Values estimated by a neural network for materials that may not exist (not first-principles results).

[ML-r²SCAN] AgBa4N (P2_1/c): E_f = -0.3 eV per atom
[ML-r²SCAN] Ba3Mo2O8(TeO3) (C2/m): modulus of elasticity in shear = 24 GPa
[ML-r²SCAN+rVV10] InGeCl3 (R3c): CBM effective mass = 1.2 m₀
[ML-HSE] AcAuO2 (P21/m): ε∞ = 4.6
[ML-r²SCAN with HSE06 band edges] AgZn deposited on AlGaN2(0001) (remark: this method failed a lab check): electron Schottky barrier = 1.6 eV
[ML-r²SCAN+rVV10 with HSE06 band edges] orthorhombic Zn2SnO4(001) [spinel (100)] on orthorhombic RuAl2(001): valence band offset Ev(Zn2SnO4) − Ev(RuAl2) = -3.0 eV
[ML-r²SCAN+rVV10] AlNiTlBr6 (P-1): bulk elastic modulus = 16 GPa
[ML-r²SCAN on a learned potential's paths] Ba5Pd2AlO11 (Pnma), O migration by the vacancy mechanism, path: the easiest: migration barrier Em = 1.0 eV
[ML-r²SCAN with HSE06 band edges] Na deposited on 4H-SiC(0001) (remark: this method failed a lab check): electron Schottky barrier = 1.2 eV
[ML-r²SCAN] a-Co17Cu33P27Si23 (remark: a learned potential made the glass): formation energy per atom (E_form) = -0.1 eV per atom
[ML-r²SCAN with HSE06's shift] a-Nb0.76La0.24O2.26 (remark: a learned potential made the glass; this method failed a lab check): predicted Tauc gap = 4.3 eV
[ML-HSE] YCaGeSF5 (P2_1/c): predicted energy band gap = 3.4 eV
[ML-HSE] Na4Li7Cu3SnTe9 (C2): predicted energy band gap = 1.2 eV
[ML-r²SCAN+rVV10] C11H12N4O3S (C2): mh* = 9 m₀
[ML-r²SCAN+rVV10] P212121 ZnO2H2(001) on P4/mmm K2PtCl4(111) (remark: this method failed a lab check): separation work = 0.6 J/m²
[ML-r²SCAN] Y4RhIr2 (R-3m): predicted energy band gap = 0.0 eV
[ML-r²SCAN+rVV10] MgAl2S4 (Cmcm): low-frequency dielectric constant = 8
[ML-r²SCAN] Zr8In4C7Se5 (P3m1): predicted energy band gap = 0.0 eV
[ML-r²SCAN+rVV10] Fr2NaLiSe2 (Ibam): mh* = 1.8 m₀
[ML-r²SCAN+rVV10] amorphous Si51La42Sr7 oxide (remark: a learned potential made the glass): formation energy per atom (E_form) = -3.4 eV per atom
[ML-B3LYP] Hg2K9B3As14 (C2/m): low-frequency dielectric constant = 9
[ML-HSE] Hf3AuGe (C2/m): predicted energy band gap = 0.0 eV
[ML-r²SCAN] a-B63N37 (1.691 g/cc) (remark: a learned potential made the glass): DC dielectric constant = 6.2
[ML-r²SCAN+rVV10] a-S21Sb21Se52Sn6 (remark: a learned potential made the glass): Young's modulus (Y) = 18 GPa
[an ML model of the study of a defect (r²SCAN, against HSE06's band edges)] Ca3In3Ge2TaO14 (P321), C interstitial defect (remark: further charges may be stable): mid-gap defect formation energy in the most favourable chemical-potential limit = 1.3 eV
[ML-r²SCAN] VNi3Ga2 (C2/m): predicted energy band gap = 0.0 eV
[ML-HSE06 + SOC] MgS/In0.0625Al0.9375P on AlAs0.375P0.625(001) (remark: this method failed a lab check): valence band offset Ev(MgS) − Ev(In0.0625Al0.9375P) = -1.7 eV
[ML-r²SCAN with HSE06 band edges] Hf2Ga on AlGaN2(10-10) (remark: this method failed a lab check): electron Schottky barrier = 1.3 eV
[ML-r²SCAN with HSE06 band edges] Ti3SiC2 on ZnO(0001) (remark: this method failed a lab check): electron Schottky barrier = -0.6 eV
[ML-r²SCAN] V5MoN6 (P-62m), neutral N vacancy, N-rich: formation energy = 2.8 eV
[ML-r²SCAN] CuBa2TeO6 (I4/m), at 300 K: κL (isotopically pure) = 2.7 W/mK
[ML-r²SCAN+rVV10] Pm-3m CsBr(110) on Cmc21 Sr2Nb2O7(010) (remark: this method failed a lab check): separation work = 0.5 J/m²